These calculated values have been blurred a little, so none is exact

Compound & Space group & Case & Functional & Remark & Result \\
\hline
diamond cubic Si & Fd-3m & Al on Si's site next to P on Si's site & approximate DFT-HSE06 & - & binding energy E$_{b}$ for neutral pair from neutral constituents (positive if bound) 2.07 eV \\
monoclinic HfO2 & P21/c & Ba on Hf's site next to Nb on Hf's site & approximate DFT-HSE06 & - & binding energy E$_{b}$ for Ba$_{Hf}^{2-}$ + Nb$_{Hf}^{+}$ -> (Ba$_{Hf}$-Nb$_{Hf}$)$^{-}$ (positive if bound) 0.94 eV \\
monoclinic gallium sesquioxide & - & aluminum replacing gallium complexed with carbon replacing oxygen & approximate DFT-HSE06 & Al_Ga–C_O(+4) has rearranged away from the named sites; Al_Ga–C_O(+2) has rearranged away from the named sites; the host may rearrange around Al_Ga–C_O(+2) & E(4+/2+) - E$_{VBM}$ 2.1 eV \\
w-aluminium nitride & - & oxygen replacing nitrogen complexed with scandium replacing aluminum & approximate DFT-HSE06 & - & binding energy E$_{b}$ for O$_{N}^{0}$ + Sc$_{Al}^{0}$ -> (O$_{N}$-Sc$_{Al}$)$^{0}$ (positive if bound) 1.03 eV \\
4H-carborundum & P6$_{3}$mc, #186 & chlorine replacing carbon complexed with a hydrogen interstitial defect & approximate DFT-HSE06 & - & binding energy E$_{b}$ for Fermi energy at mid-gap (positive if bound) 1.92 eV \\
wurtzite gallium mononitride & P6$_{3}$mc, #186 & zinc diffusing interstitially, charge state +2 & approximate DFT-r2SCAN & - & migration energy in the (0 0 1) plane 1.02 eV \\
alpha-aluminum(III) oxide & - & chlorine replacing oxygen complexed with an oxygen vacancy & approximate DFT-HSE06 & - & E$_{CBM}$ - E(3+/2+) 5.07 eV \\